Machine-learning estimates, not calculations

P6/mmm YCu5(0001)/Pm-3m LiTl(111) stack
functional: estimated r2SCAN+rVV10
work of interfacial separation: 2.33 J/m²

Pnma BaBr2(100) on Fm-3m NaH(100)
functional: estimated r2SCAN+rVV10
work of interfacial separation: 0.2 J/m²